Machine-learning estimates, not calculations

| compound | symmetry | system | method | remark | result |
|---|---|---|---|---|---|
| wurtzite GaN | P63mc | B on Ga's site next to interstitial O | estimated DFT-HSE06 | - | binding energy of the complex for neutral defects (energy released on pairing) 0.92 eV |
| 4H-SiC | P6$_3$mc, hexagonal | pair made of Pt incorporated on the C sublattice and a Si antisite on the C site | ML-predicted DFT-HSE06 | - | binding energy of the complex for (Pt$_{C}$-Si$_{C}$)$^{+1}$ from Pt$_{C}^{+1}$ + Si$_{C}^{0}$ (energy released on pairing) 0.48 eV |
| alpha-SnO | P4/nmm, tetragonal | pair made of Ga incorporated on the Sn sublattice and Ge incorporated on the Sn sublattice | surrogate DFT-HSE06 | - | binding energy of the complex for E$_F$ at the CBM (energy released on pairing) 0 eV |
| ferroelectric orthorhombic HfO$_2$ | - | pair made of Zr incorporated on the Hf sublattice and interstitial Li | ML-DFT-HSE06 | - | binding energy of the complex for (Zr$_{Hf}$-Li$_{i}$)$^{-1}$ from Zr$_{Hf}^{0}$ + Li$_{i}^{-1}$ (energy released on pairing) 0.26 eV |
| ZnS | F$\bar{4}$3m, cubic | migration of the Sn$_{Zn}$–Vac$_{Zn}$ pair, zinc-blende, neutral charge state | ML-estimated DFT-r2SCAN | - | migration barrier 1.79 eV |
| sapphire (Al$_2$O$_3$) | - | pair made of Ca incorporated on the Al sublattice and W incorporated on the Al sublattice | ML-estimated DFT-HSE06 | - | binding energy of the complex for E$_F$ at midgap (energy released on pairing) 0.56 eV |
| wurtzite AlN | P6$_3$mc, hexagonal | pair made of Ge incorporated on the Al sublattice and interstitial K | ML-predicted DFT-HSE06 | - | binding energy of the complex for E$_F$ at the CBM (energy released on pairing) 1.26 eV |
| hexagonal BN | - | pair made of S incorporated on the N sublattice and Sr incorporated on the B sublattice | estimated DFT-HSE06 | shallow levels aren't counted | E(0/-1) - E$_{VBM}$ 4.46 eV |
| ZrO$_2$ | P2$_1$/c, monoclinic | migration of the C$_{O}$–Vac$_{O}$ pair, monoclinic, 2- charge state | ML-DFT-HSE06 | - | migration barrier 2.9 eV |
| InGaZnO$_4$ | P2/m, monoclinic | pair made of Ca incorporated on the Ga sublattice and W incorporated on the Zn sublattice, compositionally ordered alloy | surrogate DFT-HSE06 | - | binding energy of the complex for (Ca$_{Ga}$-W$_{Zn}$)$^{0}$ from Ca$_{Ga}^{-1}$ + W$_{Zn}^{+1}$ (energy released on pairing) 0.44 eV |
| cubic InP | F$\bar{4}$3m, cubic | pair made of B incorporated on the In sublattice and Se incorporated on the P sublattice | ML-estimated DFT-HSE06 | - | binding energy of the complex for neutral defects (energy released on pairing) 0 eV |
| GaAs | F$\bar{4}$3m, cubic | Hf interstitial migration, zinc-blende, 1+ charge state | ML-estimated DFT-HSE06 | - | migration barrier 2.09 eV |